crystal	symmetry	case	theory	remark	result
CaNiSi	P213	-	ML-PBEsol with spin–orbit coupling	-	bulk resistivity at room temperature 33.8 μΩ·cm
interface of In0.75Ga0.25As0.4375P0.5625 with In0.625Ga0.375As0.9375Sb0.0625 on a (001) Al0.4375Ga0.5625As substrate	-	-	ML-HSE06 with spin–orbit coupling	this method failed a lab check	conduction band discontinuity ΔE_c (positive if higher in the second layer) -0.22 eV
Zr3Mn2In3	P-62m	-	ML-r2SCAN meta-GGA	-	ΔH_f -0.27 eV/atom
scandium	Fm-3m	dilute S impurity	ML-r2SCAN meta-GGA	-	heat of solution ΔH_sol from the pure element -2.45 eV
La3Y6Be6Pt13	Cm	-	ML-r2SCAN meta-GGA	-	shear modulus 38.9 GPa
MgHfSe3	R-3	-	ML-r2SCAN meta-GGA	-	static k value 21.4
hexagonal PbI2(0001) [4H polytype]/cubic ScN(100) junction	-	-	ML-r²SCAN+rVV10 with HSE06 band edges	-	valence band discontinuity ΔE_v (positive if higher in the film) -2.30 eV
FeGe contact to Si(111), with Ge segregation	-	-	ML-r2SCAN meta-GGA	-	interface energy 1.04 J/m²